Lu₂Mg₂Zn₃O₈ [Cc]
functional: ML-r²SCAN shifted to the HSE06 gap
α_dir(589 nm): 0 per μm

CuSTeO₆ [C2/c]
functional: ML-r²SCAN+rVV10
energy advantage of parallel spin alignment over the best alternative arrangement: -8 meV per magnetic atom